Machine-learning estimates, not calculations

Calculations on Ti3Al(10-10) [P6_3/mmc] deposited on PdCoO2(01-15) [R-3m] with ML-r²SCAN+rVV10 yield a work of separation of 5.23 J/m2. With ML-r²SCAN+rVV10, we obtain for Co2FeAl(110) [Fm-3m] deposited on YSe(100) [Fm-3m] a work of separation of 1.97 J/m2. Calculations on Mo2C(101) [Pbcn] deposited on YAg(100) [Pm-3m] with ML-r²SCAN+rVV10 yield a work of separation of 3.97 J/m2. With ML-r²SCAN+rVV10, we obtain for Cu3Sn(001) [Pmmn] deposited on NbAs2(20-1) [C2/m] a work of separation of 1.64 J/m2. With ML-r²SCAN+rVV10, we obtain for NbGe2(0001) [P6_222] deposited on RbNdS2(0001) [R-3m] (remark: this method failed a lab check: work of separation) a work of separation of 0.3 J/m2. With ML-r²SCAN+rVV10, we obtain for MoO2(100) [P4_2/mnm] deposited on BiCuS2(001) [Pnma] (remark: this method failed a lab check: work of separation) a work of separation of 0.34 J/m2. With ML-r²SCAN+rVV10, we obtain for MoO2(100) [P4_2/mnm] deposited on Nb4AlC3(0001) [P6_3/mmc] a work of separation of 3.59 J/m2. With ML-r²SCAN+rVV10, we obtain for GaSb(110) [F-43m] deposited on LaYO3(100) [Pnma] a work of separation of 1.25 J/m2. Calculations on Fm-3m Ag(110) on R-3m PdCoO2(01-12) with ML-r²SCAN+rVV10 yield a work of separation of 1.56 J/m2. Calculations on Sr(001) on Si-ended CoSi(111) (FeSi structure) with ML-r²SCAN+rVV10 (remark: this method has passed no lab check, and failed one on pairs that react) yield a work of separation of 2.28 J/m2. Calculations on I4/mmm In(101) on I4/mcm Ta5Ge3(101) with ML-r²SCAN+rVV10 yield a work of separation of 2.37 J/m2. With ML-r²SCAN+rVV10, we obtain for TaSi2(10-10) [P6_422] deposited on Lu2Si2O7(010) [C2/m] (remark: this method failed a lab check: work of separation) a work of separation of 1.85 J/m2. With ML-r²SCAN+rVV10, we obtain for YGa2(10-11) [P6/mmm] deposited on InGaP2(100) [P-4m2] [zincblende (110)] (remark: this method failed a lab check: work of separation) a work of separation of 1.55 J/m2. Calculations on Pt(001) on Ta2Si(112) (CuAl2 structure) with ML-r²SCAN+rVV10 (remark: this method has passed no lab check, and failed one on pairs that react) yield a work of separation of 5.11 J/m2. Calculations on TaB2(0001) [P6/mmm] deposited on TiN(100) [Fm-3m] with ML-r²SCAN+rVV10 yield a work of separation of 2.89 J/m2. Calculations on Pm-3m MgAu(111) on Fm-3m Li2Te(111) with ML-r²SCAN+rVV10 (remark: this method failed a lab check: work of separation) yield a work of separation of 0.94 J/m2. With ML-r²SCAN+rVV10, we obtain for PtTe2(0001) [P-3m1] deposited on RbDyO2(0001) [R-3m] (remark: this method failed a lab check: work of separation) a work of separation of 0.29 J/m2. With ML-r²SCAN+rVV10, we obtain for Au(110) [Fm-3m] deposited on CoSi(100) [P2_13] a work of separation of 2.42 J/m2. With ML-r²SCAN+rVV10, we obtain for Cu(001) on WO3(001) (monoclinic tungsten trioxide structure) (remark: this method failed a lab check: a work of adhesion's change between two substrates) a work of separation of 0.88 J/m2. Calculations on P6/mmm NbB2(0001) on P-3m1 Co2AlSi2(01-11) with ML-r²SCAN+rVV10 yield a work of separation of 4.63 J/m2. Calculations on V2C(010) [Pbcn] deposited on AlN(10-10) [P6_3mc] with ML-r²SCAN+rVV10 (remark: this method failed a lab check: work of separation) yield a work of separation of 3.61 J/m2. With ML-r²SCAN+rVV10, we obtain for Pt(110) [Fm-3m] deposited on HgIn(10-14) [R-3m] a work of separation of 3.36 J/m2. With ML-r²SCAN+rVV10, we obtain for R-3m Sb(0001) on Pnma BiF3(100) (remark: this method failed a lab check: work of separation) a work of separation of 0.35 J/m2. Calculations on Fm-3m CaO(100) on R-3m Ca2PI(10-14) with ML-r²SCAN+rVV10 yield a work of separation of 0.5 J/m2.